Estimates for ideal, clean interfaces

Cu(111) on top of antifluorite-structured Li2O(111) | ML-r2SCAN+rVV10 (remark: this method failed a lab check: a work of adhesion's change between two substrates) | interfacial cleavage energy: 0.63 J/m²
rhombohedral Al2O3(0001)/tetragonal BaS3(100) | ML-r2SCAN+rVV10 | work of separation (WoS): 1.02 J/m²
fcc Pt(111)/rhombohedral BaTiF6(10-10) | ML-r2SCAN+rVV10 (remark: this method failed a lab check: work of separation) | work of separation (WoS): 0.36 J/m²
fcc Pd(111)/double perovskite Ca3WO6(10-1) | ML-r2SCAN+rVV10 (remark: this method failed a lab check: work of separation) | work of separation (WoS): 1.4 J/m²
Fm-3m Al(111) on P6222 NbGe2(10-10) | ML-r2SCAN+rVV10 | work of separation (WoS): 2.51 J/m²
orthorhombic Ti6Ge5(110)/hexagonal Ta4AlC3(0001) | ML-r2SCAN+rVV10 | work of separation (WoS): 4.39 J/m²
cubic ScS(100)/X1-La2SiO5(100) | ML-r2SCAN+rVV10 (remark: this method failed a lab check: work of separation) | work of separation (WoS): 0.96 J/m²
fcc Co(110)/orthorhombic IrSi(010) | ML-r2SCAN+rVV10 | work of separation (WoS): 3.61 J/m²
rock-salt PaAs(100)/tetragonal Cu2ZnSnSe4(100) | ML-r2SCAN+rVV10 (remark: this method failed a lab check: work of separation) | work of separation (WoS): 1.41 J/m²
cubic CoGa(110)/emplectite BiCuS2(100) | ML-r2SCAN+rVV10 (remark: this method failed a lab check: work of separation) | work of separation (WoS): 1.4 J/m²
L21 Co2FeSi(110)/hexagonal Hf5Si3(10-10) | ML-r2SCAN+rVV10 | work of separation (WoS): 4.33 J/m²
D022 NbGa3(101)/NaCl-type NdSb(100) | ML-r2SCAN+rVV10 | work of separation (WoS): 1.52 J/m²